ML estimates for known or invented materials (not calculations).

MgMnB2O5 (space group P-1), at 300 K | ML-r2SCAN+U | median free path (heat carriers): 23 nm
Ca1 O17 Si2 V7 (space group P2₁/m, no. 11), at T = 300 K | ML-r2SCAN+U | median free path (heat carriers): 18 nm
magnesium gallium selenide (MgGa₂Se₄) (space group P4̄2m, no. 111), at T = 300 K | ML-r2SCAN+rVV10 | median free path (heat carriers): 62 nm
Ba2 Ce1 O6 Th1 (space group P2₁/c, no. 14), at T = 300 K | ML-r2SCAN | median free path (heat carriers): 12 nm
Co1 Ge1 Li2 O4 (space group P6₃/mmc, no. 194), at T = 300 K | ML-r2SCAN+U | median free path (heat carriers): 37 nm
Lu2 Mg1 O6 Pd1 (space group R3̄, no. 148), at T = 300 K | ML-r2SCAN | median free path (heat carriers): 12 nm
Ac7 Cl7 O8 Pb1 (space group P1, no. 1), at T = 300 K | ML-r2SCAN | median free path (heat carriers): 18 nm
Br3 Se4 V1 (space group P4̄3m, no. 215), at T = 300 K | ML-r2SCAN | median free path (heat carriers): 10 nm
Ca1 La1 Pt1 Sb1 (space group F4̄3m, no. 216), at T = 300 K | ML-r2SCAN+rVV10 | median free path (heat carriers): 6 nm
Ge1 Sb2 Zn1 (space group I4̄2d, no. 122), at T = 300 K | ML-r2SCAN+rVV10 | median free path (heat carriers): 264 nm
LiCuTe3 (space group P21), at 300 K | ML-r2SCAN+rVV10 | median free path (heat carriers): 20 nm
I1 K3 O1 (space group Pm3̄m, no. 221), at T = 300 K | ML-r2SCAN+rVV10 | median free path (heat carriers): 4 nm
Ga2 Ge1 O6 Sn1 (space group C2/c, no. 15), at T = 300 K | ML-r2SCAN | median free path (heat carriers): 14 nm
Ag1 Co1 Mn1 O4 (space group C2/m, no. 12), at T = 300 K | ML-r2SCAN+U | median free path (heat carriers): 17 nm
Ag6 Br8 Cd1 (space group P4/n, no. 85), at T = 300 K | ML-r2SCAN+rVV10 | median free path (heat carriers): 7 nm
As2 Ca3 Fe1 In2 Ir1 O18 (space group Pbam, no. 55), at T = 300 K | ML-r2SCAN+U | median free path (heat carriers): 16 nm
Ba6 Sb6 Si1 Zn1 (space group I4̄2d, no. 122), at T = 300 K | ML-r2SCAN+rVV10 | median free path (heat carriers): 27 nm
BaCa3Si2 (space group Pmc21), at 300 K | ML-r2SCAN | median free path (heat carriers): 23 nm
Bi1 La1 S3 (space group P2₁/m, no. 11), at T = 300 K | ML-r2SCAN+rVV10 | median free path (heat carriers): 20 nm
silver molybdate (Ag₂MoO₄) (space group Imma, no. 74), at T = 300 K | ML-r2SCAN | median free path (heat carriers): 2.5 nm
SrCa2P2O8 (space group R-3), at 300 K | ML-r2SCAN | median free path (heat carriers): 2.9 nm
Ca1 Ge1 Se2 (space group R3m, no. 160), at T = 300 K | ML-r2SCAN+rVV10 | median free path (heat carriers): 9 nm
BaCoMnO6 (space group P312), at 300 K | ML-r2SCAN+U | median free path (heat carriers): 20 nm
ZnSb2S4 (space group C2/m), at 300 K | ML-r2SCAN+rVV10 | median free path (heat carriers): 12 nm